Surrogate-model predictions

4H-SiC in P63mc, Cl on C's site next to Sc on Si's site | ML-HSE06 hybrid DFT | complex binding energy for (Cl_C-Sc_Si)^× from Cl_C^• + Sc_Si′ (energy cost of separating the pair) 1.4 eV